- Lu2Co3Ru (space group R-3m, no. 166): ML-r2SCAN plasma frequency 3.8 eV
- Ta2PtS6 (space group Cc, no. 9): ML-r2SCAN shear modulus 20 GPa
- Hf3Co3Ni2Se16 (space group C2/m, no. 12): ML-HSE06 predicted band gap 0.0 eV
- W5Si3/ZnO(0001): ML-r²SCAN with HSE06 band edges (remark: this method failed a lab check) electron barrier -0.5 eV
- GaAs/In0.5Ga0.5As0.875P0.125, coherently strained to (001)-oriented InP: ML-HSE06 + spin-orbit coupling (remark: this method failed a lab check) electron barrier from the first layer into the second -0.2 eV
- BaGa2Cd5 (space group Immm, no. 71): ML-r2SCAN shear modulus 23 GPa
- Ba2Hf3Cr4NiP7 (space group Ima2, no. 46): ML-r2SCAN predicted band gap 0.0 eV
- melt-quenched amorphous SiO2–Ta2O5–Y2O3 (78.8 mol% SiO2, 18.2 mol% Ta2O5, 3 mol% Y2O3): ML-HSE06 (remark: a learned potential made the glass) predicted gap with tail states 5.2 eV
- GdSF(112) slab (space group P4/nmm, no. 129), from the bulk band edges: ML-r2SCAN ionization energy 5.6 eV
- CoNb3Se8 (space group P63/mcm, no. 193): ML-r²SCAN+rVV10 predicted band gap 0.0 eV
- NaP (space group P212121, no. 19), C-on-P substitution: ML-HSE06 (remark: further charges may be stable) transition level above valence band (0/-1) 0.9 eV
- PdCo2GeP (space group I4mm, no. 107): ML-r2SCAN predicted band gap 0.0 eV
- TiTe2–ML Bi2Te3 interface: ML-r²SCAN+rVV10 with HSE06 band edges (remark: this method failed a lab check) electron barrier -0.1 eV
- GaSb/AlAsSb (Sb fraction 0.75), coherently strained to (001)-oriented InP: ML-HSE06 + spin-orbit coupling (remark: this method failed a lab check) hole barrier from the first layer into the second 0.7 eV
- NiSi2(110)–ML PdSe2 interface: ML-r²SCAN+rVV10 with HSE06 band edges (remark: this method failed a lab check) electron barrier 1.0 eV
- Ba3SrCa2Te2O12 (space group P1, no. 1), at T = 300 K: ML-r2SCAN isotopically pure lattice thermal conductivity 1.2 W/(m K)
- La2ScAlCu8 (space group P1): ML-r2SCAN predicted band gap 0.0 eV
- solid solution of potassium in rhodium at a temperature of 500 K: ML-r2SCAN free energy of segregation to grain boundaries -1.7 eV
- TaMnB4C2 (space group R-3m, no. 166): ML-r2SCAN predicted band gap 0.0 eV
- melt-quenched amorphous Ga17Si19Se64 (at.%): ML-HSE06 (remark: a learned potential made the glass) predicted gap without tail states 2.6 eV
- LuSc2InCu2O6 (space group P-1, no. 2): ML-r2SCAN static dielectric constant 17
- melt-quenched amorphous Ge41As42Te17 (at.%): ML-r2SCAN (remark: a learned potential made the glass) static dielectric constant 24
- RhSi3P3 (space group P1, no. 1): ML-PBEsol shear modulus 89 GPa
- trigonal SrSb2O6(10-12)/tetragonal ZnGeP2(100) interface: ML-r²SCAN+rVV10 (remark: this method failed a lab check) work of separation 1.2 J/m²